Th<sub>2</sub>Ta<sub>2</sub>O<sub>9</sub>(010) slab (C222<sub>1</sub>), from the bulk band edges by ML-DFT (r2SCAN) -> valence band maximum below the vacuum level 7.4 eV
BaAs2Te4 (Fdd2), (110) surface, from the bulk band edges by ML-r2SCAN+rVV10 -> valence band maximum below the vacuum level 5.1 eV
monoclinic YLiGeO4 (P21/c, #14), (011) facet, from the bulk band edges by ML-DFT (r2SCAN) -> valence band maximum below the vacuum level 6.5 eV
BaSr<sub>3</sub>W<sub>4</sub>O<sub>4</sub>N<sub>8</sub>(10-1) slab (P1), from the bulk band edges by ML-hybrid DFT (HSE06) -> valence band maximum below the vacuum level 4.8 eV